Surrogate-model predictions

polar orthorhombic HfO2, Se_i with charge -2 by ML-HSE06 => diffusion barrier 1.16 eV
silicon, complex of Ag in place of one Si atom and substitutional Sn on the Si sublattice by ML-estimated HSE06 (remark: shallow levels aren't counted) => distance of the 0/-1 level below the conduction band 0.37 eV
3C-SiC, F at an interstitial site paired with an empty C lattice site at nearest-neighbour distance by surrogate HSE06 (remark: shallow levels aren't counted) => ε(+1/0) referenced to the valence band edge 1.98 eV